Estimates for ideal, clean interfaces

compound  theory  remark  work of separation [J/m²]
HoHg(111) (Pm$\bar{3}$m)/CoPt(101) (P4/mmm)  surrogate r2SCAN+rVV10  -  3.4
Fm-3m MgS(100) on Cmcm AgCuS(010)  surrogate r2SCAN+rVV10  -  0.4
NbSe$_3$(10$\bar{1}$) (P2$_1$/m)/Li$_2$S(111) (Fm$\bar{3}$m)  surrogate r2SCAN+rVV10  this method failed a lab check: work of separation  0.3
P-6m2 WN(0001) on Fm-3m Mg2Sn(110)  surrogate r2SCAN+rVV10  this method failed a lab check: work of separation  2.9
Cu$_2$GeTe$_3$(010) (Imm2)/YB$_{12}$(110) (Fm$\bar{3}$m)  surrogate r2SCAN+rVV10  -  1.6
P6222 NbSi2(0001) on P63/mmc Zr(0001)  surrogate r2SCAN+rVV10  -  4.2
MnGa(001) (P4/mmm)/Ta$_3$AlC$_2$(0001) (P6$_3$/mmc)  surrogate r2SCAN+rVV10  -  4.7
BaAg$_2$(011) (Imma)/LuVO$_4$(100) (I4$_1$/amd)  surrogate r2SCAN+rVV10  this method failed a lab check: work of separation  0.9
Hf$_3$Ge(100) (P4$_2$/n)/Cu$_3$TaS$_4$(100) (P$\bar{4}$3m)  surrogate r2SCAN+rVV10  this method failed a lab check: work of separation  2.4
YbIn(100) (Pm$\bar{3}$m)/Al(111) (Fm$\bar{3}$m)  surrogate r2SCAN+rVV10  -  1.9
I4/mmm Ba2ZrS4(001) on P-3m1 La2O2S(0001)  surrogate r2SCAN+rVV10  -  0.6
ThGe(100) (Fm$\bar{3}$m)/CaPtO$_3$(011) (Cmcm)  surrogate r2SCAN+rVV10  this method failed a lab check: work of separation  2.8
SrNbO$_3$(101) (Pnma)/GeSe(001) (Pnma)  surrogate r2SCAN+rVV10  this method failed a lab check: work of separation  0.9
WO$_3$(001) (P4/nmm)/SrHfO$_3$(101) (Pnma)  surrogate r2SCAN+rVV10  -  0.5
WC(10$\bar{1}$0) (P$\bar{6}$m2)/6H SiC(10$\bar{1}$0)  surrogate r2SCAN+rVV10  this method failed a lab check: work of separation  3.2
ZrH$_2$(112) (I4/mmm)/Nb$_2$B$_3$(111) (Cmcm)  surrogate r2SCAN+rVV10  -  3